Surrogate-model predictions

| compound | theory | remark | result |
|---|---|---|---|
| Pm-3m HfIr3 (111) with an I4/mcm Mo5Ge3 (101) overlayer | surrogate r²SCAN+rVV10 | - | work of interfacial separation 4.7 J m-2 |
| R-3m RbHoS2 (0001) with a Fd-3m bismuth ruthenate (111) overlayer | surrogate r²SCAN+rVV10 | this method failed a lab check: work of separation | work of interfacial separation 0.41 J m-2 |
| Pm-3m ThRh3 (111) with a P2_1/c molybdenum dioxide (100) overlayer | surrogate r²SCAN+rVV10 | - | work of interfacial separation 2.16 J m-2 |
| Pt3Sn (111) deposited on rock salt-type hafnium nitride (110) | surrogate r²SCAN+rVV10 | this method has passed no lab check, and failed one on pairs that react | work of separation (WoS) 3.9 J m-2 |